Machine-learning estimates, not calculations

{"compound": "I4/mmm In (101) deposited on Pnma LaCrO3 (110)", "method": "surrogate r²SCAN+rVV10", "remark": "this method failed a lab check: work of separation", "work of separation [J/m²]": 0.99}
{"compound": "C2/m Ni3Sn4(001) on Pm-3m Fe4N(110)", "method": "surrogate r²SCAN+rVV10", "work of separation [J/m²]": 3.05}